- barium strontium platinum oxide BaSrPtO<sub>3</sub> (C2/m, #12): ML-r2SCAN meta-GGA estimated E<sub>gap</sub> 0.79 eV
- La-Ni-Pd compound La<sub>5</sub>Ni<sub>2</sub>Pd<sub>5</sub> (C2/m, #12): ML-r2SCAN meta-GGA estimated E<sub>gap</sub> 0.00 eV
- ZrTeSe (Pnma): ML-r2SCAN+rVV10 estimated E<sub>gap</sub> 0.00 eV
- Ga-Pt-Cu compound Ga<sub>6</sub>PtCu (Fm-3m, #225): ML-r2SCAN meta-GGA estimated E<sub>gap</sub> 0.00 eV
- Hf-Zr-Co compound Hf<sub>5</sub>ZrCo<sub>6</sub> (Immm, #71): ML-r2SCAN meta-GGA estimated E<sub>gap</sub> 0.00 eV
- Cr<sub>2</sub>Si<sub>3</sub>MoH<sub>12</sub>N<sub>12</sub> (P-1, #2): ML-r2SCAN+rVV10 estimated E<sub>gap</sub> 1.05 eV
- cesium rubidium platinum hydride CsRbPtH<sub>2</sub> (Ama2, #40): ML-r2SCAN+rVV10 estimated E<sub>gap</sub> 1.69 eV
- Mg-Nb-Al-Pd compound MgNb<sub>6</sub>Al<sub>5</sub>Pd<sub>4</sub> (P4<sub>2</sub>/mmc, #131): ML-r2SCAN meta-GGA estimated E<sub>gap</sub> 0.00 eV
- Mg-Zr-Ni compound Mg<sub>3</sub>Zr<sub>3</sub>Ni<sub>10</sub> (Cmcm, #63): ML-r2SCAN meta-GGA estimated E<sub>gap</sub> 0.00 eV
- Hf3AsN3 (P63/mcm): ML-r2SCAN meta-GGA estimated E<sub>gap</sub> 0.00 eV
- Cs2NaLuCl6 (Fm-3m): ML-r2SCAN+rVV10 estimated E<sub>gap</sub> 5.94 eV
- KAg<sub>2</sub>VSe<sub>3</sub>S (C2, #5): ML-r2SCAN meta-GGA estimated E<sub>gap</sub> 0.61 eV
- SnCu3GaS4 (P21/c): ML-r2SCAN meta-GGA estimated E<sub>gap</sub> 1.15 eV
- LiCaPt (P4/nmm): ML-r2SCAN+rVV10 estimated E<sub>gap</sub> 0.00 eV
- NaMoSbS6 (R-3): ML-r2SCAN meta-GGA estimated E<sub>gap</sub> 0.75 eV
- Ru3Au5 (P4/mmm): ML-r2SCAN meta-GGA estimated E<sub>gap</sub> 0.00 eV